# Values estimated by a neural network for possibly hypothetical materials (not calculations)

ML-r2SCAN+rVV10 with HSE06 band edges run on MgTe2O5(010) covered by MoN(10-10) (remark: this method failed a lab check) finished: ΦBn = 1.56 eV
ML-r2SCAN+rVV10 with HSE06 band edges run on MnO2(100) covered by TiC(100) (remark: this method failed a lab check) finished: ΦBn = 0.26 eV
ML-r2SCAN+rVV10 with HSE06 band edges run on Ba2OTe(001) covered by TaN(10-10) [P-62m] (remark: this method failed a lab check) finished: ΦBn = 0.35 eV
ML-r2SCAN+rVV10 with HSE06 band edges run on BaTe2(101) covered by TiN(100) (remark: this method failed a lab check) finished: ΦBn = 0.62 eV
ML-r2SCAN+rVV10 with HSE06 band edges run on TmN(100) covered by Bi(0001) (remark: this method failed a lab check; 4f levels left out) finished: ΦBn = 0.29 eV
ML-r2SCAN+rVV10 with HSE06 band edges run on Im-3m Nb(111) on P63/mmc LiO(11-20), fit 3 (remark: this method failed a lab check) finished: ΦBn = 1.55 eV
ML-r2SCAN+rVV10 with HSE06 band edges run on La2O2S(0001) covered by LaRu2(111) (remark: this method failed a lab check) finished: ΦBn = 0.99 eV
ML-r2SCAN+rVV10 with HSE06 band edges run on Ag2GeS3(110) covered by CuMnAs(001) (remark: this method failed a lab check) finished: ΦBn = 0.48 eV
ML-r2SCAN+rVV10 with HSE06 band edges run on P63/mmc Er(10-11) on F-43m GaSb(110) (remark: this method failed a lab check; 4f levels left out) finished: ΦBn = 0.41 eV
ML-r2SCAN+rVV10 with HSE06 band edges run on GaGeTe(0001) covered by Re(10-11) (remark: this method failed a lab check) finished: ΦBn = 0.47 eV
ML-r2SCAN+rVV10 with HSE06 band edges run on BaO(100) covered by NbTe4(100) (remark: this method failed a lab check) finished: ΦBn = 2.44 eV
ML-r2SCAN+rVV10 with HSE06 band edges run on hexagonal LaOF(10-10) covered by ZrTe2(0001) (remark: this method failed a lab check) finished: ΦBn = 4.42 eV
ML-r2SCAN+rVV10 with HSE06 band edges run on Im-3m V(100) on Fm-3m NaBr(110) (remark: this method failed a lab check) finished: ΦBn = 0.69 eV
ML-r2SCAN+rVV10 with HSE06 band edges run on GaP(110) covered by Ag(111) (remark: this method failed a lab check) finished: ΦBn = 1.33 eV
ML-r2SCAN+rVV10 with HSE06 band edges run on rhombohedral CuAlO2(01-12) covered by Ag(110) (remark: this method failed a lab check) finished: ΦBn = 1.33 eV
ML-r2SCAN+rVV10 with HSE06 band edges run on IrP3(100) covered by Ta(100) (remark: this method failed a lab check) finished: ΦBn = 1.11 eV
ML-r2SCAN+rVV10 with HSE06 band edges run on SnO2(100) covered by PdGa(111) (remark: this method failed a lab check) finished: ΦBn = -0.23 eV
ML-r2SCAN+rVV10 with HSE06 band edges run on RuSi(100) covered by Pd4Se(100) (remark: this method failed a lab check) finished: ΦBn = 0.43 eV
ML-r2SCAN+rVV10 with HSE06 band edges run on BiOCl(001) covered by NdTe(100) (remark: this method failed a lab check; 4f levels left out) finished: ΦBn = -0.53 eV
ML-r2SCAN+rVV10 with HSE06 band edges run on I4/mcm V5Si3(110) on Fm-3m PbSe(100) (remark: this method failed a lab check) finished: ΦBn = -0.17 eV
ML-r2SCAN+rVV10 with HSE06 band edges run on ZnGeP2(110) covered by TaN(10-11) [P-6m2] (remark: this method failed a lab check) finished: ΦBn = 1.12 eV
ML-r2SCAN+rVV10 with HSE06 band edges run on CaSO4(010) covered by Rh(110) (remark: this method failed a lab check) finished: ΦBn = 3.81 eV
ML-r2SCAN+rVV10 with HSE06 band edges run on AlAs(110) covered by Nb2AlC(0001) (remark: this method failed a lab check) finished: ΦBn = 0.58 eV
ML-r2SCAN+rVV10 with HSE06 band edges run on Pm-3m TbMg(111) on P212121 BaGeO3(001) (remark: this method failed a lab check; 4f levels left out) finished: ΦBn = 0.14 eV
ML-r2SCAN+rVV10 with HSE06 band edges run on I4/mmm Pa(110) on P-31m CaSb2O6(10-11) (remark: this method failed a lab check) finished: ΦBn = 0.24 eV
ML-r2SCAN+rVV10 with HSE06 band edges run on Cu2HgSiTe4(001) covered by NiAl(110) (remark: this method failed a lab check) finished: ΦBn = 0.24 eV
ML-r2SCAN+rVV10 with HSE06 band edges run on BaO2H2(001) covered by Bi(01-12) (remark: this method failed a lab check) finished: ΦBn = 3.88 eV
ML-r2SCAN+rVV10 with HSE06 band edges run on Nb2O5(111) covered by Ta3Al2C(100) (remark: this method failed a lab check) finished: ΦBn = 0.31 eV
ML-r2SCAN+rVV10 with HSE06 band edges run on Pnma IrSi(010) on R-3m RbNdO2(0001) (remark: this method failed a lab check; 4f levels left out) finished: ΦBn = 4.12 eV
ML-r2SCAN+rVV10 with HSE06 band edges run on LiTa3O8(110) covered by Co2FeAl(111) (remark: this method failed a lab check) finished: ΦBn = 0.64 eV
ML-r2SCAN+rVV10 with HSE06 band edges run on Ag2BaSnSe4(010) covered by TaB2(10-11) (remark: this method failed a lab check) finished: ΦBn = 0.68 eV
ML-r2SCAN+rVV10 with HSE06 band edges run on Fm-3m ZrC(100) on Fm-3m NiO(100), fit 2 (remark: this method failed a lab check) finished: ΦBn = 2.61 eV